Predictions of a model fitted to DFT (not simulated directly):

With ML-r²SCAN+rVV10, we obtain for orthorhombic Y3TaO7(110) with a cubic CsF(100) overlayer (remark: this method failed a lab check) a work of separation of 0.87 J/m2.